Machine-learning estimates for materials that may not exist (not simulated directly)

With ML-hybrid DFT (HSE06), we obtain for AlOCl in R-3m a reflectance below the gap of 0.063. With ML-hybrid DFT (HSE06), we obtain for cubic KH in Fm-3m a reflectance below the gap of 0.052. Calculations on monoclinic CoS2O5 in C2/c with ML-r2SCAN+rVV10 and HSE06 yield a reflectance below the gap of 0.08. Calculations on Ta3Sb4AsO20 in P212121 with ML-DFT (r2SCAN) yield a reflectance below the gap of 0.11.